Neural-network predictions for known or invented materials (not calculations):

| crystal | space group | case | functional | remark | result |
|---|---|---|---|---|---|
| Ge1 Ir1 Pb1 (010) | Cmcm, No. 63 | - | ML-RPBE | - | energy of adsorption of CH3 (GGA-RPBE) 1.10 eV |
| Ag1 O4 Rb1 S1 | P31c, No. 159 | - | ML-DFT-PBEsol | - | G 9.8 GPa |
| Br1 Li1 (11-23) | P63mc, No. 186 | from the bulk band edges | ML-hybrid DFT (HSE06) | - | ionization potential (IP) 7.94 eV |
| O2 Pr2 Te1 | Cm, No. 8 | - | ML-DFT (r2SCAN) | - | clamped-ion permittivity ε∞ computed with the r2SCAN functional 6.21 |
| Fm-3m KBr(100) on P4/nmm BiOCl(001) | - | - | ML-r2SCAN+rVV10 | this method failed a lab check | work per unit area to separate the interface into two free surfaces 0.22 J/m² |
| Ca2AgZn5 | Cmcm | (010) surface | ML-DFT (r2SCAN) | - | vacuum work function 3.33 eV |
| Pt(001) in contact with BaO-ended BaZrO3(001) | - | - | ML-r2SCAN+rVV10 with HSE06 band edges | - | Schottky barrier Φn 2.09 eV |
| Ga0.8125In0.1875As/GaSb0.375P0.625 interface grown on Ge(110) | - | - | ML-HSE06 with spin–orbit coupling | this method failed a lab check | conduction-band edge of the second layer above that of the first layer 0.43 eV |